Values estimated by a neural network for real and hypothetical materials (not first-principles results):

formula  symmetry  system  method  ionization energy [eV]
BeTe₂(010) surface  Pnnm  from the bulk band edges  ML-DFT (r2SCAN)  4.7
CsCaBr₃ (cesium calcium bromide)  Pnma  (100) face, from the bulk band edges  ML-hybrid DFT (HSE06)  7.9
CsInO₂(011̄8) surface  R3̄m  from the bulk band edges  ML-DFT (r2SCAN)  3.8
KBiN2S6  P21  (011) surface, from the bulk band edges  ML-hybrid DFT (HSE06)  6.0
Pd(VF₆)₂(011̄) surface  P1̄  from the bulk band edges  ML-r²SCAN+rVV10  9.1
ZrSn4O10  P31m  (2-1-12) surface, from the bulk band edges  ML-DFT (r2SCAN)  7.8
ordered Ba₀.₅Sr₀.₅Cl₂(100) surface  Pnma  from the bulk band edges  ML-DFT (r2SCAN)  7.4
ordered In₀.₂₅Ga₀.₇₅P(100) surface  P4̄3m  from the bulk band edges  ML-hybrid DFT (HSE06)  5.3
Y₂FeCrO₆(201) surface  P2₁/c  from the bulk band edges  ML-hybrid DFT (HSE06)  6.2
Pb₄GdSb₃O₁₃(0001) surface  R3m  from the bulk band edges  ML-DFT (r2SCAN)  5.3
K₆SbO₅Br(110) surface  F4̄3m  from the bulk band edges  ML-hybrid DFT (HSE06)  3.8
Cd₂V₂O₇ (cadmium pyrovanadate)  P1̄  (110) face, from the bulk band edges  ML-DFT (r2SCAN)  7.5
BCrNbO₆(101) surface  P4₂nm  from the bulk band edges  ML-hybrid DFT (HSE06)  7.9
LiGdCl₄(101) surface  I4₁/a  from the bulk band edges  ML-hybrid DFT (HSE06)  8.9
Mn₂Ge₃F₁₀(011) surface  P1  from the bulk band edges  ML-DFT (r2SCAN)  6.5
Ba₂H₃I(0001) surface  P3̄m1  from the bulk band edges  ML-hybrid DFT (HSE06)  5.5
InSi₃N₅(010) surface  Cc  from the bulk band edges  ML-hybrid DFT (HSE06)  6.6
MnFeSi₂O₆(001) surface  C2/c  from the bulk band edges  ML-hybrid DFT (HSE06)  6.0
Cd₂Te₃O₈(111) surface  C2/c  from the bulk band edges  ML-DFT (r2SCAN)  6.5
LaNiSe₂(100) surface  C2/m  from the bulk band edges  ML-hybrid DFT (HSE06)  5.3
KLuSiS₄(010) surface  P2₁2₁2₁  from the bulk band edges  ML-hybrid DFT (HSE06)  6.8
La2CuInSe5  Pnma  (011) surface, from the bulk band edges  ML-DFT (r2SCAN)  5.1
RbZnSb(112̄1) surface  P6₃/mmc  from the bulk band edges  ML-hybrid DFT (HSE06)  3.7
FrLiMoO4·2H2O  P212121  (001) surface, from the bulk band edges  ML-DFT (r2SCAN)  7.1
PbZrO₃ (lead zirconate)  R3̄  (0001) face, from the bulk band edges  ML-r²SCAN+rVV10  4.8
Na₃GaP₂(011) surface  Ibam  from the bulk band edges  ML-hybrid DFT (HSE06)  3.9
GeS2  Fd-3m  (111) surface, from the bulk band edges  ML-hybrid DFT (HSE06)  6.5
Li₂UO₂(AlO₃)  Cmcm  (110) face, from the bulk band edges  ML-r²SCAN+U  4.9
Sc₃AlIn₄Si₈S₂₄(111) surface  P1  from the bulk band edges  ML-hybrid DFT (HSE06)  6.3
AgNiF₃(130) surface  Cmcm  from the bulk band edges  ML-hybrid DFT (HSE06)  7.0
AsSc₃N₄(010) surface  Cm  from the bulk band edges  ML-DFT (r2SCAN)  3.7
Mg₅ZnO₆(101̄) surface  C2/m  from the bulk band edges  ML-DFT (r2SCAN)  5.1